# Predictions of a model fitted to DFT for known or invented materials

According to ML-r2SCAN+rVV10 with HSE06 band edges, Li₂Te(111) on CaTiO₃(001) has a valence band step from CaTiO₃ to Li₂Te of 2.72 eV. At the ML-DFT (r2SCAN) level, Pt3Mo on amorphous Al2O3 with 7 O/nm² between them (remark: a learned potential made the glass; this method failed a lab check) shows a gate electrode EWF of 6.29 eV. According to ML-DFT (r2SCAN), hexagonal Al₃RuY₂ (P6₃/mmc) has a K_0 of 104 GPa. At the ML-hybrid DFT (HSE06) level, Te on Sb's site in ZrRhSb (F-43m) (remark: further charges may be stable) shows a (+/0) thermodynamic transition level above the valence band edge of 1.50 eV. At the ML-hybrid DFT (HSE06) level, orthorhombic MgRh₂Pt₂Si (Pmc2₁) shows a predicted E_g of 0.00 eV. At the ML-r2SCAN+rVV10 level, amorphous Si₀.₂₀₉C₀.₇₃₃N₀.₀₅₈:H (14 at.% H, 2.438 g/cm3) (remark: a learned potential made the glass) shows a ΔE_form of 0.28 eV atom⁻¹. At the ML-DFT-PBEsol level, tetragonal AuV₂TaN (P4/mmm) shows a resistivity ρ at 300 K of 39.0 μΩ-cm. At the ML-DFT (r2SCAN) level, rhombohedral Y₈P₃CS₃ (R-3m) shows a K_0 of 86 GPa. At the ML-r2SCAN+rVV10 level, a ThN(100)/InTaO₄(010) stack (remark: this method failed a lab check) shows a separation work of 2.47 J m⁻². According to ML-r2SCAN+rVV10, the (110) orthorhombic Pb₂AuCs₃Ge₂ surface (Pmmn) has an ionization energy of 2.11 eV. According to ML-DFT-PBEsol, the (110) tetragonal InCrPt₂Sc₂ surface (P4/mmm) has an electron work function of 4.07 eV. According to ML-DFT (r2SCAN), tetragonal Pt₃Cu₂Al₂Y₅ (I-4m2) has a rigidity modulus of 28.5 GPa. According to ML-DFT (r2SCAN), orthorhombic Ga₃ONTe₂ (Pnma) has an effective mass of electrons of 0.255 m_0. At the ML-DFT (r2SCAN) level, orthorhombic Y₆Al₆Cu₃Ni₃Ge₈Pd₄ (Cmmm) shows a K_0 of 117 GPa. At the ML-r2SCAN+rVV10 level, a NaBr(100)/YNiBi(100) stack (remark: this method failed a lab check) shows a separation work of 0.68 J m⁻². At the ML-r2SCAN+rVV10 level, a NaCl(100)/ZrGeTe₄(010) stack (remark: this method failed a lab check) shows a separation work of 0.16 J m⁻². According to ML-r2SCAN with HSE06 band edges, barium-site thorium in benitoite-type BaO9Si4 (in the growth that favours it most) (remark: further charges may be stable) has a formation energy with the Fermi level at midgap of 1.14 eV. According to ML-DFT (r2SCAN), triclinic BiTaAs₂O₉ (P-1) (remark: without LO-TO splitting) has a highest phonon wavenumber at q = 0 (without LO–TO splitting) of 968 1/cm. According to ML-r2SCAN+rVV10, Mo15H16F3PO4 (P-1) has an effective mass of electrons of 5.5 m_0. At the ML-r2SCAN+U level, orthorhombic MnLi₃K₃O₄ (Cmc2₁) shows a valence-band hole effective mass of 20.5 m_0. According to ML-r2SCAN+rVV10, a RhTe₂ contact to ML MoSSe (Se side down) has an unrelaxed work of separation W_sep of 0.32 J m⁻². At the ML-r2SCAN+rVV10 level, amorphous Nb₀.₄₈Si₀.₄Al₀.₁₂Ox (remark: a learned potential made the glass) shows a density (d) of 3.25 g/cc. At the ML-DFT (r2SCAN) level, monoclinic Zn₁₅Cu₄Mn (Pm) shows a predicted E_g of 0.00 eV. At the ML-r2SCAN+rVV10 level, amorphous SiNaBOx (Si:Na:B = 77:12:11) (remark: a learned potential made the glass) shows a density (d) of 2.22 g/cc.